# Surrogate-model predictions (not calculations)

[ML-DFT (PBEsol)] Ti5InNi2Sn in R3, (3-1-21) surface: surface energy γ = 1.89 J/m^2